compound, symmetry, functional, surface energy σ [J m-2]
Ca4SiBi(11-1) slab, "C2/c, No. 15", ML-r²SCAN+rVV10, 0.66